These calculated values have been blurred a little, so none is exact

approximate HSE06 predicts that a Ta–Si defect pair (Ta_Hf–Si_Hf) in ferroelectric orthorhombic hafnium dioxide (remark: the host may rearrange around Si_Hf–Ta_Hf(+3)) has a binding energy (positive if they attract) (Si_Hf(+1) + Ta_Hf(+1) + h⁺ → Si_Hf–Ta_Hf(+3)) of 0.28 eV.